Machine-learning estimates, not calculations

Q: What does ML-HSE06 give for Cu(Zr)–Ti(Zr) in baddeleyite (ZrO2)?
A: The binding energy (positive if they attract) (Cu_Zr(+1) + Ti_Zr(+1) → Cu_Zr–Ti_Zr(+2)) is 0.25 eV.

Task: estimate the surrogate HSE06 result for C(O)–Mn(i) in wurtzite ZnO [P63mc].
Answer: binding energy (positive if they attract) (between neutral defects) 1.96 eV

Task: estimate the ML-predicted HSE06 result for Hf(Ga)–Be(i) in wurtzite GaN (remark: shallow levels aren't counted).
Answer: transition level above valence band (+3/+1) 2.84 eV

Q: What does surrogate r²SCAN give for Cr migration by the interstitial mechanism in Si [Fd-3m] (diamond-cubic, charge +3)?
A: The migration barrier is 1.33 eV.

Task: estimate the surrogate HSE06 result for Lu(Si)–Mg(Ge) in zinc-blende SiGe (ordered alloy phase).
Answer: binding energy (positive if they attract) (Lu_Si(0) + Mg_Ge(0) → Lu_Si–Mg_Ge(0)) 1.3 eV

Q: What does ML-estimated HSE06 give for diffusion of interstitial W in bixbyite Y2O3 [Ia-3] (q = +1)?
A: The migration barrier is 2.03 eV.

Q: What does ML-estimated r²SCAN give for C migration by the interstitial mechanism in Si3N4 [P63/m] (β-phase, charge +2)?
A: The migration barrier is 0.8 eV.

Task: estimate the ML-HSE06 result for As(C)–As(Si) in 4H-SiC [P63mc] (remark: shallow levels aren't counted).
Answer: transition level above valence band (+1/0) 2.65 eV